Machine-learning estimates, not calculations

When Ga on C's site next to S on C's site in 4H-SiC (P63mc) is calculated with estimated HSE06, the binding energy Eb ((Ga_C-S_C)²⁺ formed from Ga_C⁰ + S_C²⁺, positive = bound) is 0.24 eV.
When S at the O position next to Ag at the Mg position in MgO (#225) is calculated with estimated HSE06, the binding energy Eb (n-type limit, EF = Ec, positive = bound) is 0.51 eV.
When Fe at the Hf position next to C at the Hf position in polar orthorhombic HfO2 (#29) is calculated with ML-HSE06, the binding energy Eb ((C_Hf-Fe_Hf)²⁻ formed from C_Hf⁰ + Fe_Hf²⁻, positive = bound) is 0.54 eV.
When a Si self-interstitial next to a substitutional P atom in diamond cubic Si is calculated with estimated HSE06, the binding energy Eb ((P_Si-Si_i)³⁺ formed from P_Si¹⁺ + Si_i²⁺, positive = bound) is -0.72 eV.
We ran ML-predicted HSE06 on As on N's site next to Sn on Si's site in β-Si3N4 (P63/m) and found that its binding energy Eb ((As_N-Sn_Si)²⁺ formed from As_N²⁺ + Sn_Si⁰, positive = bound) is 0.65 eV.
When C on Ga's site next to N on P's site in zinc-blende GaP (F-43m) is calculated with ML-estimated HSE06, the binding energy Eb ((C_Ga-N_P)¹⁺ formed from C_Ga¹⁺ + N_P⁰, positive = bound) is 0.14 eV.
We ran estimated HSE06 on a Be interstitial defect next to In at the Ga position in zincblende GaAs and found that its binding energy Eb ((In_Ga-Be_i)⁰ formed from In_Ga⁰ + Be_i⁰, positive = bound) is 0.1 eV.
When Zn on S's site next to Zr on Zn's site in zinc-blende ZnS (F-43m) is calculated with ML-estimated HSE06, the binding energy Eb ((Zn_S-Zr_Zn)²⁺ formed from Zn_S⁰ + Zr_Zn²⁺, positive = bound) is 0.84 eV.
When Re at the Si position next to Br at the O position in quartz (SiO2) (#154) is calculated with ML-predicted HSE06, the binding energy Eb (neutral pair from neutral constituents, positive = bound) is 2.2 eV.
We ran ML-predicted HSE06 on an O self-interstitial next to Ga at the O position in cubic Y2O3 and found that its binding energy Eb (n-type limit, EF = Ec, positive = bound) is -0.05 eV.
When La on Si's site next to Na on Si's site in Si2N2O (Cmc21) is calculated with ML-predicted HSE06, the binding energy Eb ((La_Si-Na_Si)¹⁻ formed from La_Si⁰ + Na_Si¹⁻, positive = bound) is 1.66 eV.
We ran ML-HSE06 on a Cl interstitial defect next to Sc at the In position in bixbyite In2O3 and found that its binding energy Eb (neutral pair from neutral constituents, positive = bound) is 0.36 eV.
When Y at the Zr position next to Sc at the Si position in zircon-type ZrSiO4 is calculated with ML-HSE06, the binding energy Eb ((Sc_Si-Y_Zr)¹⁺ formed from Sc_Si¹⁺ + Y_Zr⁰, positive = bound) is 0.44 eV.
We ran ML-estimated HSE06 on Mn at the Al position next to C at the N position in wurtzite AlN and found that its binding energy Eb (p-type limit, EF = Ev, positive = bound) is -0.28 eV.
We ran estimated HSE06 on S at the O position next to Mo at the Ga position in beta-Ga2O3 (#12) and found that its binding energy Eb (EF = Ev + Eg/2, positive = bound) is -0.03 eV.
We ran ML-estimated HSE06 on a Cu interstitial defect next to an O vacancy in wurtzite ZnO (#186) and found that its binding energy Eb ((V_O-Cu_i)¹⁺ formed from V_O⁰ + Cu_i¹⁺, positive = bound) is 0.67 eV.